# Neural-network predictions

[ML-r²SCAN+rVV10] Ag4HI5 (Cm): electron density-of-states effective mass = 0.32 m₀
[ML-r²SCAN] NaZnGa5As5P (F-43m): electron density-of-states effective mass = 0.072 m₀
[ML-r²SCAN+U] Mn6O7F5 (Amm2): electron density-of-states effective mass = 2.56 m₀
[ML-r²SCAN+rVV10] O4S3Cl4 (P-1): electron density-of-states effective mass = 6.5 m₀
[ML-r²SCAN+rVV10] Na3Sr3Ca4CuSb2P3 (P-1): electron density-of-states effective mass = 1.43 m₀
[ML-r²SCAN+rVV10] Ba2ThTe4 (I-42d): electron density-of-states effective mass = 0.73 m₀
[ML-r²SCAN+rVV10] ScCdInTe3 (P1): electron density-of-states effective mass = 1.85 m₀
[ML-r²SCAN+rVV10] NaAcSe2 (R-3m): electron density-of-states effective mass = 1.15 m₀